Properties predicted by machine learning for known or invented materials

A dilute Ta dopant in Ag [Fm-3m] was studied in ML-r2SCAN, where its heat of solution from its element equals 2.21 eV. glassy Al–Ta–Hf–Nb–O (9 at.% Al, 8.4 at.% Ta, 7.7 at.% Hf, 7.1 at.% Nb and 67.7 at.% O) was studied in ML-r2SCAN (remark: a learned potential made the glass), where its static dielectric constant equals 15.9. AgCa2ScO4 [Cmmm] was studied in ML-r2SCAN, where its bulk modulus equals 125 GPa. Within ML-r2SCAN+rVV10, a film of rhombohedral Ni$_{3}$S$_{2}$(10-11) on hexagonal Mg(0001) (remark: this method failed a lab check) is found to have a work of separation of 1.60 J/m². Within ML-r2SCAN+rVV10, C7H5P3OS [P21/c] is found to have a hole mass of 5.0 m_e. Within ML-r2SCAN+rVV10 with HSE06 band edges, a TiSi$_{2}$(010) (Cmcm) contact on Ruddlesden-Popper Ca$_{3}$Ti$_{2}$O$_{7}$(100) (remark: this method failed a lab check) is found to have an electron barrier of 0.26 eV. a ZnSe/In$_{x}$Al$_{1-x}$As (x = 0.25) heterostructure, strained to In$_{0.125}$Al$_{0.875}$As (110) was studied in ML-HSE06 with spin–orbit coupling (remark: this method failed a lab check), where its electron barrier from the first layer into the second equals 0.32 eV. Within ML-HSE06, F$_{6}$Li$_{2}$Pt [P-31m] is found to have a predicted band gap of 4.89 eV. Within ML-r2SCAN+rVV10, 1L-PtS$_{2}$/IrO$_{2}$(110) is found to have a unrelaxed work of separation of 0.52 J/m². Within ML-r2SCAN+rVV10, glassy Hf–Al–O–N (23 at.% Hf, 14.1 at.% Al, 54.8 at.% O and 8.2 at.% N) (remark: a learned potential made the glass) is found to have a density of 7.70 g/cm³. A La antisite on the Ga site ($\mathrm{La_{Ga}}$) in Ga$_{4}$LaNaS$_{8}$ [Fddd] (in the growth that favours it most) was studied in ML-r2SCAN with HSE06 band edges (remark: further charges may be stable), where its formation energy with Fermi level in mid gap equals 1.75 eV. Fe$_{4}$Ga$_{3}$PdSr$_{2}$ [P-4m2] was studied in ML-r2SCAN, where its plasma frequency equals 2.51 eV. As$_{8}$C$_{8}$Nb$_{5}$V$_{3}$Zr$_{6}$ [Cm] was studied in ML-r2SCAN, where its shear modulus equals 111 GPa. CuNi$_{7}$Zn$_{4}$ [P-1] was studied in ML-r2SCAN, where its plasma frequency equals 4.29 eV. Within ML-r2SCAN, Hg$_{2}$Nb$_{4}$Ni$_{3}$ [Pmc2$_{1}$] is found to have a predicted band gap of 0.00 eV. A Co-on-Cu substitution ($\mathrm{Co_{Cu}}$) in Cu$_{2}$Ga$_{2}$S$_{3}$Se [C2] was studied in ML-r2SCAN with HSE06 band edges (remark: further charges may be stable), where its transition level above valence band (+1/0) equals 1.09 eV. Within ML-r2SCAN, AlHf$_{2}$Pt (001) [Cmcm] is found to have a work function of 4.08 eV. MnPtSe$_{4}$ [P2/m] was studied in ML-r2SCAN+rVV10, where its formation energy equals -0.53 eV/atom. The (110) surface of TiSi31C32 [P-43m] was studied in ML-r2SCAN, where its surface energy equals 3.14 J/m2. Ca7Bi12Se2O29 [P2/c] was studied in ML-r2SCAN+rVV10, where its electron effective mass equals 0.92 m_e. P6/mmm YCu5(10-10) on R-3m Bi2Te3(0001) was studied in ML-r2SCAN+rVV10 with HSE06 band edges (remark: this method failed a lab check), where its electron barrier equals -0.64 eV. triclinic Ti2InFeCo5Ni(1 1 0) surface [P1, #1] was studied in an ML model of the study of adsorption in HSE06 (starting from r2SCAN's structures), where its adsorption energy of OH by HSE06 equals -1.30 eV. Within ML-r2SCAN+rVV10 with HSE06 band edges, 1L-Bi$_{2}$Te$_{3}$/TaSe$_{2}$ (remark: this method failed a lab check) is found to have an electron barrier of 0.32 eV. Within ML-r2SCAN+rVV10 with HSE06 band edges, Ag(111) on an Al-terminated LiAlO$_{2}$(101) (γ-LiAlO2 structure) substrate is found to have an electron barrier of 3.32 eV.